Estimated by a model fitted to DFT

| Formula | System | Functional | Binding energy of the complex for (Ca(Hf)-Cu(Hf))[-2] formed from Ca(Hf)[-2] + Cu(Hf)[0] (positive means attraction) [eV] |
|---|---|---|---|
| monoclinic hafnium oxide | calcium replacing hafnium complexed with copper replacing hafnium | surrogate HSE06 | 1.09 |